Estimates for ideal, clean interfaces

film of Fm3̄m cobalt disilicide (111) on P4₂/nmc Nb₄O₅(201) by ML-r²SCAN+rVV10 => W_sep 1.98 J/m^2